{"compound": "Ni1 P1 Se3", "space_group": "C2/m, No. 12", "system": "T/K = 300", "method": "ML-r²SCAN+rVV10", "isotopically pure lattice thermal conductivity [W/(m K)]": 7.9}
{"compound": "Cmcm NiB(010) on P4mm BaTiO3(210), fit 2", "method": "ML-r²SCAN+rVV10 with HSE06 band edges", "remark": "this method failed a lab check", "electron barrier [eV]": 0.48}